These notes report only estimates from a machine-learned model of what the named methods would give, not calculations or measurements. Some random noise has been added.

At the ML-HSE06 hybrid DFT level, the pairing energy (positive if bound) for neutral defects for Ag on Si's site next to interstitial O in α-quartz SiO2 (P3221) is 1.4 eV.
Question: For Sc incorporated on the Ga sublattice paired with P incorporated on the O sublattice in monoclinic gallium oxide, what is the association energy for neutral defects (isolated defects minus complex) in ML-HSE06 hybrid DFT? Answer: -0.81 eV.
Method: ML-HSE06 hybrid DFT; property: complex binding energy (neutral defects, positive = bound); structure: the V_F-V_Ca complex in fluorite CaF₂; value: 5.9 eV.
For the E_bind (> 0 is attractive) for neutral pair from neutral constituents of a defect pair of interstitial Ag and interstitial Ti (Agᵢ–Tiᵢ) in InGaZnO₄ (P2/m, alloy in an ordered configuration), ML-HSE06 hybrid DFT yields 0.8 eV.
At the ML-HSE06 hybrid DFT level, the binding energy (separated minus paired, all defects neutral) for Cl on the Se sublattice immediately neighbouring the Sc adatom in single-layer tungsten diselenide is 3.2 eV.
ML-HSE06 hybrid DFT | the Co_i–O_S pair in 2H-MoS2 | complex binding energy (neutral pair from neutral constituents, isolated defects minus complex) | about 0.3 eV
If ML-HSE06 hybrid DFT is used for a Fe–N defect pair (Fe_B–N_As) in zinc-blende boron arsenide, the resulting binding energy (positive if they attract) (between neutral defects) is 2.3 eV.
We consider W_{Al}-V_{Al} in θ-alumina, for which the ML-HSE06 hybrid DFT pair binding energy for neutral pair from neutral constituents (isolated defects minus complex) is 5.5 eV.
Note that the ML-HSE06 hybrid DFT binding energy (positive if they attract) (between neutral defects) for the complex formed by P at the C position and Y at the Si position in 4H-carborundum (No. 186) is 2.1 eV.
The short answer is that the ML-HSE06 hybrid DFT binding energy (neutral defects, positive = bound) for an O-site vacancy paired with substitutional Pd on the Si site in hafnon (HfSiO4) is 6.1 eV.
Modelling an interstitial Co atom neighboring As-site Cl (Co_i–Cl_As) in CuAu-I ordered InGaAs2 (ordered alloy phase) with ML-HSE06 hybrid DFT, one finds that the binding energy (positive if they attract) (between neutral defects) is 0.6 eV.
